Calculated results with some random noise added

Calculations on a single Fe atom replacing Ga as a nearest neighbour of substitutional Sn on the Ga site in wurtzite GaN with approximate HSE06 yield a transition level above valence band (+1/0) of 1.96 eV.
With approximate HSE06, we obtain for a vacancy of Zr next to interstitial H in monoclinic ZrO2 (remark: the host may rearrange around v_Zr–H_i(0)) a transition level above valence band (0/-3) of 1.87 eV.
With approximate HSE06, we obtain for a single Sn atom replacing Hf directly beside La substituting for Hf in monoclinic HfO2 (remark: the host may rearrange around La_Hf–Sn_Hf(+1)) a (+2/+1) level measured from the valence band maximum of -0.29 eV.